ML-r2SCAN+rVV10 predicts that amorphous La oxynitride with 33% N (remark: a learned potential made the glass) has a density of 6.04 g/cm³.
ML-r2SCAN+rVV10 gives Bi41Ge26Se33 glass (at.%) (remark: a learned potential made the glass) a density of 6.36 g/cm³.